Surrogate-model predictions

At the ML-r²SCAN+rVV10 level, orthorhombic Ba3P4(100) on top of cubic germanium telluride (100) shows a work of separation (WoS) of 1 J m⁻².
According to ML-r²SCAN+rVV10, hexagonal zinc(0001) on top of cubic niobium nitride (100) has a work of separation (WoS) of 1.2 J m⁻².
According to ML-r²SCAN+rVV10, cubic Nb3Te(111) on top of cubic AuZn(111) has a work of separation (WoS) of 3.6 J m⁻².
According to ML-r²SCAN+rVV10, Pnma ZrGe(110) on P21/c LaTaO4(100) (remark: this method failed a lab check: work of separation) has a work of separation (WoS) of 1.5 J m⁻².
According to ML-r²SCAN+rVV10, cubic niobium(110) on top of tetragonal neodymium oxychloride (001) (remark: this method failed a lab check: work of separation) has a work of separation (WoS) of 0.8 J m⁻².
At the ML-r²SCAN+rVV10 level, Pmmn CuTe(001) on Fm-3m GeTe(110) (remark: this method failed a lab check: work of separation) shows a work of separation (WoS) of 0.3 J m⁻².
According to ML-r²SCAN+rVV10, cubic Pd16S7(110) on top of tetragonal V3S(110) has a work of separation (WoS) of 3 J m⁻².
According to ML-r²SCAN+rVV10, hexagonal NbAu2(11-20) on top of orthorhombic antimony selenide (100) (remark: this method failed a lab check: work of separation) has a work of separation (WoS) of 1.7 J m⁻².
According to ML-r²SCAN+rVV10, P63/mmc Sr(0001) on Cmcm ZrSi2(021) has a work of separation (WoS) of 2 J m⁻².
According to ML-r²SCAN+rVV10, hexagonal Nb2AlC(0001) on top of trigonal IrGe4(0001) has a work of separation (WoS) of 4.2 J m⁻².
At the ML-r²SCAN+rVV10 level, rhombohedral Mo3Te4(01-12) on top of tetragonal Hf3Ge2(110) shows a work of separation (WoS) of 1.9 J m⁻².
According to ML-r²SCAN+rVV10, hexagonal niobium disilicide (10-11) on top of hexagonal zirconium diboride (10-11) has a work of separation (WoS) of 3.6 J m⁻².
At the ML-r²SCAN+rVV10 level, rhombohedral Zr3O(10-11) on top of cubic Pd3Sn(100) shows a work of separation (WoS) of 4.1 J m⁻².
At the ML-r²SCAN+rVV10 level, cubic platinum(110) on top of orthorhombic Ru5Si3(110) shows a work of separation (WoS) of 5.1 J m⁻².
At the ML-r²SCAN+rVV10 level, monoclinic tantalum diantimonide (001) on top of cubic vanadium(100) shows a work of separation (WoS) of 3.6 J m⁻².
At the ML-r²SCAN+rVV10 level, orthorhombic molybdenum diphosphide (010) on top of trigonal calcium metaantimonate (11-20) (remark: this method failed a lab check: work of separation) shows a work of separation (WoS) of 2.4 J m⁻².
According to ML-r²SCAN+rVV10, hexagonal PtSn(10-10) on top of tetragonal Zr3Te(110) has a work of separation (WoS) of 3.7 J m⁻².
According to ML-r²SCAN+rVV10, R-3c FeBO3(10-11) on Fd-3m Ge(110) has a work of separation (WoS) of 1.2 J m⁻².
According to ML-r²SCAN+rVV10, cubic lithium selenide (110) on top of orthorhombic potassium cuprate(III) (110) has a work of separation (WoS) of 0.6 J m⁻².
According to ML-r²SCAN+rVV10, tetragonal zinc aluminum telluride (100) on top of tetragonal silver aluminum sulfide (101) has a work of separation (WoS) of 0.4 J m⁻².
At the ML-r²SCAN+rVV10 level, I4/mcm Cr5B3(001) on Cmcm InPO4(011) (remark: this method failed a lab check: work of separation) shows a work of separation (WoS) of 2.7 J m⁻².
At the ML-r²SCAN+rVV10 level, orthorhombic Cu3Sn(001) on top of cubic scandium monoselenide (100) shows a work of separation (WoS) of 1.1 J m⁻².
According to ML-r²SCAN+rVV10, tetragonal zirconia(101) on top of cubic rubidium chloride (110) has a work of separation (WoS) of 0.6 J m⁻².
According to ML-r²SCAN+rVV10, Fm-3m Ag(110) on Pm-3m Ca3SnO(110) (remark: this method failed a lab check: work of separation) has a work of separation (WoS) of 1.6 J m⁻².